Estimates, from a fitted model

Table. ML-estimated volume per atom [Å^3].
CeTa5CoSi6 is 16.0
Cs3GdBr6 is 43
Sc2B6Fe is 9.1
SrH14C5Br4Pd2 is 13.5
LiP3O8 is 12.2
Pr2Mn2MoO9 (No. 2) is 12.7
TlCrF6 is 14.1
NdAgP2 is 20